We used a machine-learned model to estimate what the named method would give for every value below; these are not calculations or measurements. Some random noise has been added.

Modelling a single N2InV defect in diamond-cubic Ge with surrogate HSE, one finds that the total complex binding energy (summed formation energies of the neutral constituents minus that of the neutral cluster) is 4.5 eV.
Surrogate r²SCAN puts the energy of segregation (dopant at the optimal interface site minus dopant in the semiconductor) for the BaGe₆ (relaxed from COD 4341768)/Si(001) heterointerface hosting the Bi_Si substitutional defect (remark: an idealized interface) at -2.3 eV.
Surrogate r2SCAN+rVV10 predicts the relaxed separation energy per unit area for Al(111)/HfO₂(101) (tetragonal zirconia structure) with chromium at 0.57 monolayer coverage between film and substrate (remark: this method failed a lab check: a work of adhesion's change between two substrates) to be about 2.4 J/m2.
We report the surrogate HSE binding energy (positive if they attract) (between neutral defects) for Ca on Ge's site next to P on Ge's site in zinc-blende SiGe (F-43m, an ordered alloy) as 1.4 eV.
For the film-substrate work of separation (including relaxation, with the impurity remaining on the surface where it is more stable) of an overlayer of Sn(100) on ZrN(001) (rock salt structure) with an amount of sulfur equivalent to 2/3 ML at the buried interface (remark: not checked against measurements), surrogate r²SCAN yields 0.45 J/m2.
The entry for W(110) on TaN(101̄0) (tungsten carbide structure) with an amount of chromium equivalent to 0.75 ML where the two meet (remark: not checked against measurements) records the surrogate r²SCAN work of separation (relaxed, with the impurity staying on whichever surface gives the lower energy) as 3.00 J/m2.
With surrogate HSE, the E_bind for neutral defects (energy released on pairing) for the F_i-Sn_Zn associate in zinc selenide (ZnSe) is 3.1 eV.
The surrogate HSE result for the binding energy (positive if they attract) (between neutral defects) of the H-P pair (H_{Te}–P_{Zn}) in ZnTe is 1.9 eV.
The table lists the surrogate HSE binding energy (positive if they attract) (between neutral defects) for Mg on La's site next to interstitial Al in rhombohedral LaAlO3 (R-3c) as 6.1 eV.
Using surrogate r²SCAN, we find that the minimum segregation energy (interface minus semiconductor interior, at the most favourable site) for the VN/Si(110) interface with a substitutional antimony atom (remark: an idealized interface) is -0.5 eV.
For a system consisting of the Ag(111)/InTaO₄(010) (wolframite structure) boundary decorated with boron impurities at 1.2e15 cm⁻² (remark: not checked against measurements), the surrogate r²SCAN relaxed separation work (lower of the values for leaving the impurity on the film or on the substrate) is about 0.71 J/m2.
Turning to a fluorine–bromine defect pair (F_i–Br_Sb) in zinc-blende GaSb, the surrogate HSE binding energy (positive if they attract) (between neutral defects) amounts to 1.72 eV.
When diamond cubic Si (Fd-3m) containing the chromium interstitial attached to the BV complex (remark: all defects neutral) is treated with surrogate HSE, the interstitial trapping energy is 3.67 eV.
Using surrogate HSE, we find that the interstitial-to-cluster binding energy for the complex formed when the manganese interstitial joins the In3V complex in diamond cubic Si (Fd-3m) (remark: all defects neutral) is about 1.9 eV.
Density functional theory with surrogate HSE puts the complex binding energy (isolated defects minus complex) for neutral defects for a pair made of interstitial vanadium and a substitutional chromium atom in silicon (Si) at 2.7 eV.
